Estimates for ideal, clean interfaces

orthorhombic YGe(001) deposited on hexagonal BeO(10-10) by ML-predicted r2SCAN+rVV10 (remark: this method failed a lab check: work of separation) → W_sep 0.9 J/m2
Pm-3m NiAl(110) on P42/mnm MoO2(100) by ML-predicted r2SCAN+rVV10 → W_sep 1.4 J/m2
Sr(001) on VSi2(11−21) (C40 structure) by ML-predicted r2SCAN+rVV10 (remark: this method has passed no lab check, and failed one on pairs that react) → W_sep 1.6 J/m2
TiAl(101) on GeO2(110) (rutile type) by ML-predicted r2SCAN+rVV10 (remark: this method failed a lab check: a work of adhesion's change between two substrates) → W_sep 2.2 J/m2
cubic KBr(110) deposited on trigonal HfSe2(0001) by ML-predicted r2SCAN+rVV10 → W_sep 0.2 J/m2
antifluorite K2S(110) deposited on rosiaite-type PbSb2O6(10-12) by ML-predicted r2SCAN+rVV10 → W_sep 1.1 J/m2
C49 HfGe2(001) deposited on tetragonal NbPd3(101) by ML-predicted r2SCAN+rVV10 → W_sep 3.3 J/m2
CuAu-type NbIr(110) deposited on hexagonal MnAs(10-10) by ML-predicted r2SCAN+rVV10 → W_sep 3.1 J/m2